cubic P3Zn3O (Fd-3m) was studied in ML-r2SCAN, where its longitudinal sound velocity v_L equals 5.68 km/s.
orthorhombic Cd2Bi5Te2O18 (Cmmm) was studied in ML-r2SCAN, where its longitudinal sound velocity v_L equals 5.11 km/s.